Estimates, from a fitted model

# ML-estimated refractive index; ML-estimated formation enthalpy [eV/atom]
Zn2SbH3O6 1.79 -1.5
LiNdTe2 2.99 -1.5
CdIn2Te0.1S3.9 2.55 -0.78
K2Te1.8PtSe0.2 2.82 -0.9
As2CdO4 1.97 -1.4
NaLaV2O7 1.92 -2.8
Ba4H10Pb2Cl4O9 1.77 -1.8
K2NaSn3Cl15 1.62 -1.5
V2Zn2CuO8 2.14 -2.0
CoI6N2F2 2.37 -0.25
Cs3Cr3Si7O20 1.73 -2.9
Mg2Li2Cr3S12 2.65 -0.9
Ag2Ca2S3O12 1.63 -1.9
KSbGe3O8 1.76 -1.9
YMnS2Br 2.32 -1.8
Sr3Al2Ge2.94Si0.06S12 2.20 -1.3
Si2P2S 2.85 -0.50
Na3Ga3Te4S2 2.63 -0.8
BeF2H4O2 1.37 -1.9
CaSbF7 1.32 -3.0
Pr2Pb2S7 3.23 -1.3
KMnI3 [P63/mmc] 1.96 -1.2
BH9N4 1.52 -0.39
CsIO2 [R-3m] 1.77 -1.1
NaBi(Ti2O5)2 2.32 -2.9
Na2CClO3 1.47 -1.8
CdHg2Te2H2O10 1.98 -1.0
Na3Ti2Cr3O10 2.12 -2.6
CsGdF4 1.47 -3.9
minrecordite CaZnC2O6 1.71 -2.1
Li2CdCl4 1.67 -1.8
Ba2.55Sr0.45MoNbO8.5 2.08 -3.0